A fitted model's guesses for real and hypothetical materials

In4Al2O9 (C2/m, No. 12) by ML-DFT-r2SCAN => r2SCAN electronic dielectric constant 3.80